Compound, Functional, GB segregation free energy [eV]
Ta solute in Ni at 400 K, ML-r²SCAN, -0.52
H solute in W at 800 K, ML-r²SCAN, -1.38
H solute in Ti at 650 K, ML-r²SCAN, 0.01
H solute in Mo at 550 K, ML-r²SCAN, -0.87
Mo solute in Rh at 550 K, ML-r²SCAN, -0.17
Sc solute in Cu at 800 K, ML-r²SCAN, -0.79
Ir solute in Pt at 600 K, ML-r²SCAN, 0.05
Na solute in Ta at 850 K, ML-r²SCAN, -0.99
La solute in Ta at 800 K, ML-r²SCAN, -1.31
Sb solute in Cu at 750 K, ML-r²SCAN, -0.71
Pt solute in Al at 400 K, ML-r²SCAN, -0.58
Ti solute in Mo at 600 K, ML-r²SCAN, -0.10